Surrogate-model predictions

Formula; Functional; Remark; Result
hexagonal Co(10-10)/cubic ScPt3(100) junction; ML-estimated r2SCAN+rVV10; -; work per unit area to separate the interface into two free surfaces 3.85 J/m^2
Pa-3 RuSe2(100) on I4mm Pb2ZrTiO6(110) [perovskite (100)]; ML-estimated r2SCAN+rVV10; -; work per unit area to separate the interface into two free surfaces 0.79 J/m^2
D03-ordered Fe3Al(100)/tetragonal Ba3In2O6(001) junction; ML-estimated r2SCAN+rVV10; this method failed a lab check: work of separation; work per unit area to separate the interface into two free surfaces 1.39 J/m^2
Li(110) on LaAlO3(10−10) (rhombohedral perovskite structure); ML-estimated r2SCAN+rVV10; this method failed a lab check: a work of adhesion's change between two substrates; reversible work per unit area to separate the interface into two free surfaces 1.22 J/m^2
Cmc21 Mg2PN3(100) on Cmcm MgTi2O5(001); ML-estimated r2SCAN+rVV10; -; work per unit area to separate the interface into two free surfaces 1.25 J/m^2
trigonal Ti2O(01-11)/tetragonal BaTiO3(100) junction; ML-estimated r2SCAN+rVV10; this method failed a lab check: work of separation; work per unit area to separate the interface into two free surfaces 2.84 J/m^2
Pb(111) on Zr-ended SrZrO3(010) (orthorhombic perovskite structure); ML-estimated r2SCAN+rVV10; this method failed a lab check: a work of adhesion's change between two substrates; reversible work per unit area to separate the interface into two free surfaces 0.62 J/m^2
NbB(111) (CrB type)–Re(0001) interface; ML-estimated r2SCAN+rVV10; this method has passed no lab check, and failed one on pairs that react; reversible work per unit area to separate the interface into two free surfaces 5.1 J/m^2
trirutile-type Bi2MgO6(100)/SiO2(001) (P41212) junction; ML-estimated r2SCAN+rVV10; -; work per unit area to separate the interface into two free surfaces 2.31 J/m^2
hexagonal SrAg5(0001)/α-Ti3AlC2(0001) junction; ML-estimated r2SCAN+rVV10; -; work per unit area to separate the interface into two free surfaces 3.13 J/m^2
spinel ZnCr2O4(100)/rhombohedral LiRhO2(10-14) junction; ML-estimated r2SCAN+rVV10; -; work per unit area to separate the interface into two free surfaces 2.02 J/m^2
R-3c IrF3(10-14) on P-4m2 AlInP2(100) [zincblende (110)]; ML-estimated r2SCAN+rVV10; -; work per unit area to separate the interface into two free surfaces 2.91 J/m^2
Pnma Ni3B(010) on I-42d AgGaS2(101); ML-estimated r2SCAN+rVV10; this method failed a lab check: work of separation; work per unit area to separate the interface into two free surfaces 2.52 J/m^2
TiSi2(001) (Fddd)/cubic CsBr(110) junction; ML-estimated r2SCAN+rVV10; this method failed a lab check: work of separation; work per unit area to separate the interface into two free surfaces 0.54 J/m^2
R-3c Zr3O(0001) on Cmcm SrSn(010); ML-estimated r2SCAN+rVV10; -; work per unit area to separate the interface into two free surfaces 1.43 J/m^2
tetragonal V8N(100)/trigonal CaO2H2(0001) junction; ML-estimated r2SCAN+rVV10; this method failed a lab check: work of separation; work per unit area to separate the interface into two free surfaces 0.83 J/m^2
cubic ScAl3(111)/rhombohedral PtTe(0001) junction; ML-estimated r2SCAN+rVV10; -; work per unit area to separate the interface into two free surfaces 1.21 J/m^2
sillenite-type Bi12GeO20(110)/cubic HfO2(110) junction; ML-estimated r2SCAN+rVV10; -; work per unit area to separate the interface into two free surfaces 1.51 J/m^2
oP10-CrB4(100)/tetragonal Hf3Ge2(100) junction; ML-estimated r2SCAN+rVV10; -; work per unit area to separate the interface into two free surfaces 4.45 J/m^2
hexagonal Nb2AlC(0001)/cubic Mg2Si(111) junction; ML-estimated r2SCAN+rVV10; this method failed a lab check: work of separation; work per unit area to separate the interface into two free surfaces 2.51 J/m^2
tetragonal Sn(101)/NaCl-type HgPo(100) junction; ML-estimated r2SCAN+rVV10; -; work per unit area to separate the interface into two free surfaces 0.93 J/m^2
rhombohedral Ga3PO7(11-20)/B3 BeTe(110) junction; ML-estimated r2SCAN+rVV10; -; work per unit area to separate the interface into two free surfaces 1.28 J/m^2
Fm-3m Ac(111) on Fm-3m NiSi2(111); ML-estimated r2SCAN+rVV10; -; work per unit area to separate the interface into two free surfaces 3.06 J/m^2
SiO2(111) (α-cristobalite structure)–Na(110) interface; ML-estimated r2SCAN+rVV10; this method failed a lab check: a work of adhesion's change between two substrates; reversible work per unit area to separate the interface into two free surfaces 1.14 J/m^2
F-43m GaSb(110) on P-3m1 Mg3Nb6O11(11-20); ML-estimated r2SCAN+rVV10; -; work per unit area to separate the interface into two free surfaces 1.24 J/m^2
Cmcm CaAg(010) on Pm-3m CoGa(111); ML-estimated r2SCAN+rVV10; -; work per unit area to separate the interface into two free surfaces 2.26 J/m^2
half-Heusler TaRuSb(110)/orthorhombic Rb2P3(111) junction; ML-estimated r2SCAN+rVV10; -; work per unit area to separate the interface into two free surfaces 1.63 J/m^2
marcasite-type NiSb2(010)/hexagonal perovskite Ba5Ta4O15(0001) junction; ML-estimated r2SCAN+rVV10; this method failed a lab check: work of separation; work per unit area to separate the interface into two free surfaces 0.4 J/m^2
trigonal SrMg2Bi2(0001)/tetragonal ThOTe(001) junction; ML-estimated r2SCAN+rVV10; -; work per unit area to separate the interface into two free surfaces 0.42 J/m^2
tetragonal HfH2(112)/cubic NiAl(110) junction; ML-estimated r2SCAN+rVV10; -; work per unit area to separate the interface into two free surfaces 2.67 J/m^2
P6/mmm YbSi2(10-11) on Fm-3m Ir(111); ML-estimated r2SCAN+rVV10; -; work per unit area to separate the interface into two free surfaces 3.77 J/m^2
rhombohedral Ni3S2(10-11)/cubic Cu3Au(100) junction; ML-estimated r2SCAN+rVV10; -; work per unit area to separate the interface into two free surfaces 2.24 J/m^2